These calculated values have been blurred a little, so none is exact

Within approximate HSE06, F at an interstitial site adjacent to F at an interstitial site in 4H-SiC is found to have an E$_{CBM}$ - E(0/2-) of 0.86 eV.

Cl on S's site next to Se on S's site in 2H-MoS2 (P63/mmc) was studied in approximate HSE06 (remark: Cl_S–Se_S(0) has its parts in two layers), where its E$_{CBM}$ - E(1+/0) equals 0.7 eV.